Predictions of a model fitted to DFT (not first-principles results)

ML-r²SCAN+rVV10 predicts that amorphous Al0.58Zr0.32Y0.1Ox (remark: a learned potential made the glass) has a Young's modulus of 141 GPa. ML-r²SCAN+rVV10 predicts that amorphous germanium-arsenic-selenium (60 at.% Ge, 30 at.% As and 10 at.% Se) (remark: a learned potential made the glass) has a Young's modulus of 55 GPa. ML-r²SCAN+rVV10 predicts that amorphous As–Sb–Se–S (29 at.% As, 39 at.% Sb, 10 at.% Se and 22 at.% S) (remark: a learned potential made the glass) has a Young's modulus of 25 GPa. ML-r²SCAN+rVV10 predicts that amorphous Si70W24Zr6 oxide (remark: a learned potential made the glass) has a Young's modulus of 51 GPa. ML-r²SCAN+rVV10 predicts that amorphous GaSiOx (Ga:Si = 77:23) (remark: a learned potential made the glass) has a Young's modulus of 95 GPa. ML-r²SCAN+rVV10 gives amorphous Mg–N (96 at.% Mg and 4 at.% N, density 2.503 g/cm³) (remark: a learned potential made the glass) a Young's modulus of 60 GPa. ML-r²SCAN+rVV10 predicts that amorphous Sr81H12C7 at 1.978 g/cm³ (remark: a learned potential made the glass) has a Young's modulus of 21 GPa. ML-r²SCAN+rVV10 gives amorphous Bi-Hf-O-N (cation ratio Bi:Hf = 91:9, N/(N+O) = 0.66) (remark: a learned potential made the glass) a Young's modulus of 46 GPa.